formula & space group & system & method & remark & result \\
\hline
Ca$_3$V$_2$O$_8$ & Cmce, no. 64 & single Ca ↔ V site swap, charge: 0 & ML-r2SCAN & - & site-exchange energy for two neighboring atoms 5.7 eV \\
Sc4Ni3 & C2/m & - & ML-HSE06 & - & predicted energy band gap 0.0 eV \\
amorphous Sb23Ga20Se36Te21 & - & - & an ML model of a learned potential & - & density 5.3 g cm⁻³ \\
BaPt$_2$Se$_3$ & R$\bar{3}$m, no. 166 & - & ML-r2SCAN+rVV10 & without LO-TO splitting & ω$_{max}$(Γ) 245 cm⁻¹ \\
Fm-3m LaBi(100) on I4/mcm CsN3(100) & - & - & ML-r2SCAN+rVV10 with HSE06 band edges & this method failed a lab check & electron injection barrier 1.6 eV \\
amorphous Si18Hf10Se56Te16 & - & - & ML-r2SCAN+rVV10 & a learned potential made the glass & E 17 GPa \\
Ti$_4$AgIn$_5$ & P4/mmm, no. 123 & (001) face & ML-RPBE & - & O adsorption energy (RPBE) -0.1 eV \\
a-Se$_{0.74}$Ge$_{0.23}$Sb$_{0.03}$ & - & - & ML-r2SCAN & a learned potential made the glass & DC dielectric constant 8 \\
solid solution of molybdenum in ruthenium at a temperature of 600 K & - & - & ML-r2SCAN & - & intergranular segregation free energy -0.2 eV \\
bilayer FeTe$_2$ & - & - & ML-r2SCAN+rVV10 & this method failed a lab check & energy per unit area required to separate the layers 0.45 J/m² \\
Hf$_6$Zr$_6$Ge$_3$C$_2$N$_7$ & R$\bar{3}$m, no. 166 & neutral zirconium vacancy ($\mathrm{V_{Zr}}$), Zr-rich & ML-r2SCAN & - & defect formation energy 3.0 eV \\
RuB & P$\bar{6}$m2, no. 187 & (11$\bar{2}$0) face & ML-r2SCAN & - & E$_{vac}$ − E$_F$ 4.4 eV \\
Ba$_{0.5}$Pb$_{0.5}$Zr$_{0.5}$Ge$_{0.5}$O$_3$/PbTiO$_3$ interface grown on NdScO$_3$(001) & - & - & an ML model of a dielectric-dependent hybrid + spin-orbit coupling & this method failed a lab check & CBO (second layer − the first layer) -1.5 eV \\
YPdSb$_2$ & P4/nmm, no. 129 & (111) face & ML-r2SCAN & - & E$_{vac}$ − E$_F$ 4.3 eV \\
amorphous Tm0.6Si0.4O1.7 on 4H-SiC & - & - & ML-r2SCAN with hybrid band edges & a learned potential made the glass; this method failed a lab check; 4f levels left out & CBO (insulator − the semiconductor) 1.3 eV \\
Al3MoO2 & C2/c & (11-1) surface & ML-r2SCAN & - & E$_{vac}$ − E$_F$ 4.1 eV \\